Output of a DFT surrogate for materials that may not exist (not first-principles results):

| Formula | Space group | System | Method | Remark | Result |
|---|---|---|---|---|---|
| Ir(001) on WO2(111) (tugarinovite structure) | - | - | ML-r2SCAN+rVV10 | this method failed a lab check | work of separation 2.69 J/m2 |
| Na4Sr5Y3GeSe11 | P3 | at 300 K | ML-r²SCAN | - | κ_L (isotopically pure) 1.59 W/(m·K) |
| amorphous Si–La–W–O (22.7 at.% Si, 5.9 at.% La, 4.3 at.% W and 67.1 at.% O) | - | - | ML-r2SCAN with HSE06's shift | a learned potential made the glass; this method failed a lab check | predicted Tauc gap 4.89 eV |
| ReEr3Si2B7C | Cmcm | diffusion of interstitial B, path: the easiest | ML-r2SCAN on a learned potential's paths | - | diffusion energy barrier 0.54 eV |
| Rb-Ti-In-Bi compound Rb6Ti2In21Bi4 | P4/mmm | V_In migration, ion charge: 3, path: the easiest | ML-r2SCAN+rVV10 on a learned potential's paths | - | diffusion energy barrier 0.57 eV |
| titanium zirconium nitride Ti2ZrN | P4/mmm | - | ML-r²SCAN | - | mean linear CTE at 300 K 6.2 10⁻⁶/K |
| La6AsP2Pd9 | Fmmm | - | ML-r²SCAN | - | free-carrier plasma frequency 1.98 eV |
| β-Al1.5In0.5O3/β-AlGaO3 on β-Al0.25Ga1.75O3(010) | - | - | an ML model of a dielectric-dependent hybrid + SOC | this method failed a lab check | CBM of β-AlGaO3 relative to β-Al1.5In0.5O3 0.32 eV |
| titanium silicide Ti3Si2 | P4/mbm | - | ML-r²SCAN | - | intraband plasma energy at the r2SCAN level 3.35 eV |
| thallium yttrium actinium sulfide Tl4YAc3S8 | P2 | - | ML-r²SCAN | - | low-frequency dielectric constant 21.9 |
| Y-Mg-Sn compound YMg2Sn | P3m1 | - | ML-r²SCAN | - | shear modulus 29.2 GPa |
| LaInO3(001)–CoAl(110) interface | - | - | ML-r2SCAN+rVV10 | this method failed a lab check | work of separation 2.07 J/m2 |
| Ge4BrClF6 | P2_1 | (11-1) surface, from the bulk band edges | ML-r2SCAN+rVV10 | - | IP 6.86 eV |
| CdZn2Mg5Hf3Se14 | P-1 | - | ML-r2SCAN+rVV10 | - | effective mass of holes 0.87 m_e |
| V2MgAg2BaO8 | P-3 | S-on-O substitution | ML-r2SCAN with HSE06 band edges | further charges may be stable | E(+/0) - E_VBM 1.06 eV |
| Cs3SiF7 | P4/mbm | pair of F_Cs and Cs_F antisite defects, charge: 0 | ML-r²SCAN | - | antisite pair formation energy (nearby sites) 3.54 eV |